Estimates for ideal, clean interfaces

At the surrogate r2SCAN+rVV10 level, CdCl2(0001) deposited on AgScO2(01-12) shows a work of separation W_sep of 0.36 J/m^2.
At the surrogate r2SCAN+rVV10 level, Pm-3m NdCd(111) on Pm-3m LaZn(110) shows a work of separation W_sep of 1.86 J/m^2.
According to surrogate r2SCAN+rVV10, YH2(111) deposited on Ru4Si3(001) has a work of separation W_sep of 2.47 J/m^2.
At the surrogate r2SCAN+rVV10 level, CuInSe2(101) deposited on Ba2NF(0001) shows a work of separation W_sep of 0.74 J/m^2.
According to surrogate r2SCAN+rVV10, Ti3Al(10-10) deposited on Nb5Te4(110) has a work of separation W_sep of 2.45 J/m^2.
At the surrogate r2SCAN+rVV10 level, NbIr(101) deposited on RbErO2(0001) (remark: this method failed a lab check: work of separation) shows a work of separation W_sep of 0.36 J/m^2.
At the surrogate r2SCAN+rVV10 level, Au(001) on Al2SiO5(101) (remark: this method failed a lab check: a work of adhesion's change between two substrates) shows a work of separation W_sep of 0.64 J/m^2.
At the surrogate r2SCAN+rVV10 level, Ta6S(100) deposited on YNi2(100) shows a work of separation W_sep of 3.32 J/m^2.
At the surrogate r2SCAN+rVV10 level, Ir(111) on TaSi2(11−21) (C40 structure) (remark: this method has passed no lab check, and failed one on pairs that react) shows a work of separation W_sep of 5.03 J/m^2.
At the surrogate r2SCAN+rVV10 level, I4/mcm Ta5Si3(110) on R-3m PtCoO2(0001) shows a work of separation W_sep of 6.88 J/m^2.
At the surrogate r2SCAN+rVV10 level, PdTe(0001) deposited on LuNbO4(010) (remark: this method failed a lab check: work of separation) shows a work of separation W_sep of 0.4 J/m^2.
According to surrogate r2SCAN+rVV10, IrSi(010) deposited on CsN3(100) (remark: this method failed a lab check: work of separation) has a work of separation W_sep of 0.96 J/m^2.